ML-r²SCAN predicts that IrGaO₃ [Pcca] (temperature: 300 K) has a κL (isotopically pure) of 23.2 W m⁻¹ K⁻¹.

ML-r²SCAN gives MgTiO₃ [Pnma] a mean κ_lat at 300 K with no phonon–isotope scattering (r2SCAN phonon BTE) of 4.0 W m⁻¹ K⁻¹.